Surrogate-model predictions

[surrogate HSE06] h-BN, P_{B}–N_{B}: Eb for (N_{B}-P_{B})[2+] formed from N_{B}[0] + P_{B}[2+] (positive means attraction) = 0.64 eV
[estimated HSE06] rhombohedral LaAlO3 in #167, Zr_{La}–Ti_{Al}: Eb for (Ti_{Al}-Zr_{La})[2+] formed from Ti_{Al}[+] + Zr_{La}[+] (positive means attraction) = 0.04 eV
[surrogate HSE06] 3C-SiC in #216, Ni_{i}–Ni_{i}: Eb for Fermi energy at mid-gap (positive means attraction) = 0.44 eV
[ML-estimated HSE06] cubic Y2O3 in #206, Sn_{Y}–Si_{Y} (remark: shallow levels aren't counted): trap level Et − Ev (2−/3−) = 5.47 eV
[ML-predicted HSE06] corundum (Al2O3), Ca_{Al}–Ba_{Al}: Eb for (Ba_{Al}-Ca_{Al})[+] formed from Ba_{Al}[+] + Ca_{Al}[0] (positive means attraction) = 1.11 eV
[ML-HSE06] zincblende Si0.5Ge0.5 in #216, Mg_{Ge}–C_{Ge}, atomically ordered alloy: Eb for (C_{Ge}-Mg_{Ge})[2−] formed from C_{Ge}[0] + Mg_{Ge}[2−] (positive means attraction) = 0.34 eV
[ML-predicted HSE06] monoclinic HfO2 in #14, Cu_{i}–Ti_{Hf} (remark: shallow levels aren't counted): trap level Et − Ev (2+/+) = 2.39 eV
[surrogate HSE06] InP in #216, I diffusing interstitially, zinc-blende, singly negative: migration barrier = 0.9 eV